Estimates for ideal, clean interfaces

Q: What does ML-estimated r²SCAN+rVV10 give for Im-3m W(110) on P2/c ScNbO4(110) (remark: this method failed a lab check: work of separation)?
A: The work of separation is 1.55 J/m^2.

Q: What does ML-estimated r²SCAN+rVV10 give for NbRu (111) deposited on tetragonal PbTiO₃ (210) (remark: this method failed a lab check: work of separation)?
A: The work of separation is 2.41 J/m^2.

Q: What does ML-estimated r²SCAN+rVV10 give for C2/m NbTe2(20-1) on Pm-3m Fe4N(111)?
A: The work of separation is 1.83 J/m^2.

Task: estimate the ML-estimated r²SCAN+rVV10 result for YRh₂ (100) deposited on Mg (101̄0).
Answer: work of separation 2.76 J/m^2

Task: estimate the ML-estimated r²SCAN+rVV10 result for NiSb (0001) deposited on Ta₃N₅ (001) (remark: this method failed a lab check: work of separation).
Answer: work of separation 2.5 J/m^2

Q: What does ML-estimated r²SCAN+rVV10 give for PtSi (100) deposited on CuAu₃ (100)?
A: The work of separation is 2.85 J/m^2.

Task: estimate the ML-estimated r²SCAN+rVV10 result for KDyS₂ (101̄4) deposited on Ag₂BaS₂ (101̄1).
Answer: work of separation 0.71 J/m^2

Task: estimate the ML-estimated r²SCAN+rVV10 result for NdRhO₃ (100) deposited on SrZn₂P₂ (101̄1).
Answer: work of separation 1.49 J/m^2

Q: What does ML-estimated r²SCAN+rVV10 give for WC (101̄0) deposited on NbIr₃ (100)?
A: The work of separation is 5.67 J/m^2.

Task: estimate the ML-estimated r²SCAN+rVV10 result for B₆P (011̄2) deposited on Ge₂ON₂ (100).
Answer: work of separation 3.47 J/m^2

Q: What does ML-estimated r²SCAN+rVV10 give for cubic CdSe (110) deposited on RbGeI₃ (110)?
A: The work of separation is 0.25 J/m^2.

Task: estimate the ML-estimated r²SCAN+rVV10 result for R-3m KPrS2(0001) on Fm-3m MgO(100).
Answer: work of separation 0.22 J/m^2